compound, symmetry, system, functional, remark, result
"a-Si0.226C0.495N0.28:H (7 at.% H, mass density 2.887 g cm⁻³)", -, -, ML-r2SCAN+rVV10, a learned potential made the glass, formation energy -0.16 eV/atom
CuHfS2, "I-42d, tetragonal", (102) slab, ML-r²SCAN, -, work function 4.18 eV
a-ITZO (Zn:In:Sn = 38:32:30), -, -, ML-r2SCAN+rVV10, a learned potential made the glass, formation energy -1.70 eV/atom
Pd4S(001) on top of KBrO3(11-20), -, -, ML-r2SCAN+rVV10 with HSE06 band edges, this method failed a lab check, electron barrier 1.52 eV
SrSnS3, "Pnma, orthorhombic", "Nd_Sr, Δμ at the growth limit of lowest defect ΔHf", ML-r2SCAN with HSE06 band edges, further charges may be stable, formation energy with Fermi level in mid gap -0.35 eV
Zn3La on amorphous HfO2, -, -, ML-r²SCAN, a learned potential made the glass, unrelaxed work of separation 2.33 J/m²
"amorphous iron-cobalt-phosphorus alloy (72 at.% Fe, 12 at.% Co and 16 at.% P)", -, -, ML-r²SCAN, a learned potential made the glass, density 7.37 g/cm³
Rh2Al9, P21/c, "Al and Rh on each other's sites, charge: 0", ML-r²SCAN, -, energy to exchange two nearby atoms 2.10 eV
Mn4CoPb2, I4/mcm, -, ML-r²SCAN, -, formation energy 0.06 eV/atom
C14H20N2O2S, "P21, monoclinic", -, ML-r2SCAN+rVV10, -, formation energy -0.17 eV/atom
CdZn4Se5, R3m, Sc on Zn's site, ML-DD-RSH-CAM, further charges may be stable, transition level above valence band (+1/0) 2.41 eV
Mg2Zr14Al6TeC17, "Pmmm, orthorhombic", -, ML-r²SCAN, -, bulk modulus 176 GPa
Tl2HfSe3, P21/m, Ge on Se's site, ML-r2SCAN+rVV10 with HSE06 band edges, further charges may be stable, transition level above valence band (0/-1) 0.28 eV
Cu2MgSiO5, C2/m, -, ML-r2SCAN+U, -, hole mass 5.8 m_e
SrLaAgTe3, "P21/m, monoclinic", -, ML-r2SCAN+rVV10, -, mean electron effective mass 0.47 m_e
Fm-3m Pd(100) on P21/c NdS2(100), -, -, ML-r2SCAN+rVV10 with HSE06 band edges, this method failed a lab check; 4f levels left out, electron barrier -0.15 eV
TiZr3O8, "Immm, orthorhombic", -, ML-r²SCAN, -, mean linear thermal expansion at 300 K 7.1 ppm/K
Mg5(BO3)3F, "Pnma, orthorhombic", at a temperature of 300 K, ML-r²SCAN, -, isotopically pure lattice thermal conductivity 9.8 W/(m K)
PrGe2BO4, "P3m1, trigonal", -, ML-r²SCAN, -, bulk modulus 90 GPa
Na2HfTe3O12, R-3m, -, ML-r²SCAN, -, mean electron effective mass 0.47 m_e
SrYCuTeS2, "Cmcm, orthorhombic", -, ML-r2SCAN+rVV10, -, mean electron effective mass 0.73 m_e
SrO(100)/YOF(0001) heterointerface, -, -, ML-r2SCAN+rVV10 with HSE06 band edges, -, valence offset (film less substrate) 2.23 eV
CuPd(110) on KBr(110) (rock salt structure), -, -, ML-r2SCAN+rVV10 with HSE06 band edges, -, electron barrier 2.36 eV
Ce7RuO16, "P-1, triclinic", "(01-1) slab, from the bulk band edges", ML-HSE06, -, ionization energy 6.22 eV
Y2NiB2Si, "Pmm2, orthorhombic", -, ML-r²SCAN, -, formation energy -0.69 eV/atom
"I-4 ZnAl2Te4(100) on Fd-3m Ge(110), fit 3", -, -, ML-r2SCAN+rVV10 with HSE06 band edges, -, valence offset (film less substrate) -1.05 eV
Ra3Mg6Zn6Ag8Pt3, "Cmcm, orthorhombic", (001) slab, ML-r²SCAN, -, surface energy 0.72 J/m2
Al10Zn15Si6Sn9As40, I-43m, -, ML-HSE06, -, estimated band gap 1.36 eV
Ni3In7, "Im-3m, cubic", -, ML-r²SCAN, -, plasma frequency 4.54 eV
PdIrTe6, "R-3, rhombohedral", -, ML-r2SCAN+rVV10, -, bulk modulus 68 GPa
Ga3Ag12S4O9, "C2/m, monoclinic", -, ML-r2SCAN+U, -, bulk modulus 95 GPa
Y6Ru2Al, "Immm, orthorhombic", -, ML-r²SCAN, -, estimated band gap 0.00 eV